# Values estimated by a neural network (not calculations)

We ran ML-DFT-HSE06 on a-Te0.61Si0.18Se0.12Sb0.09 (remark: a learned potential made the glass) and found that its estimated E_gap (excl. tail states) is 1.60 eV. We ran ML-r2SCAN+rVV10 with HSE06 band edges on monolayer phosphorene on a Nb2CS2 electrode (remark: this method failed a lab check) and found that its Schottky barrier Φ_n is 1.31 eV. We ran ML-r2SCAN+rVV10 with HSE06 band edges on K2SiF6 (111) (Fm-3m)/GeSb2Te4 (0001) (R-3m) and found that its valence band discontinuity ΔE_v (positive if higher in the film) is -5.26 eV. When AgAuO2 (C2/m) is calculated with ML-r2SCAN, averaged at 300 K, over all directions, the mean hole effective mass m_h* is 1.09 m0. When Ba3Mn5Cu4Ge7 (P-4m2) is calculated with ML-DFT-r2SCAN, the intraband plasma frequency is 2.52 eV. When La_Ca in gittinsite (CaZrSi2O7) is calculated with ML-DFT-HSE06 (remark: further charges may be stable), the (0/+1) donor level above the valence band is 5.37 eV. We ran ML-DFT-r2SCAN on a-Si0.84Sr0.1Al0.06O1.87 (remark: a learned potential made the glass) and found that its formation energy E_f is -2.98 eV atom⁻¹. We ran ML-r2SCAN+rVV10 on a-B0.44Al0.3Ge0.26O1.63 (remark: a learned potential made the glass) and found that its Young's modulus E is 57 GPa. When CaYPt8 (I4/mmm) is calculated with ML-DFT-r2SCAN, the incompressibility is 187 GPa. When Li3ZrAl3PtC6 (Pccm) is calculated with ML-DFT-r2SCAN, the E_f is -0.30 eV atom⁻¹. When C13H3CsBr6F2O2S (P-1) is calculated with ML-r2SCAN+rVV10, the estimated E_g is 3.15 eV. We ran ML-DFT (LDA) on the (2-1-12) surface of WAlSi (P3212) and found that its WF is 4.72 eV. When the (301) surface of Ba3Ce2O7 (I4/mmm) (from the bulk band edges) is calculated with ML-DFT-r2SCAN, the ionization potential is 4.29 eV. When monolayer ZrSe2 on Ta(110) is calculated with ML-r2SCAN+rVV10 with HSE06 band edges (remark: this method failed a lab check), the Schottky barrier Φ_n is 0.41 eV. When the (11-23) surface of Sn4ZnSe5 (R3m) is calculated with ML-DFT-r2SCAN, the surface energy is 0.20 J m⁻². We ran ML-r2SCAN+rVV10 on a-B0.48Mg0.44Al0.08O1.28 (remark: a learned potential made the glass) and found that its ΔE_f is -2.81 eV atom⁻¹.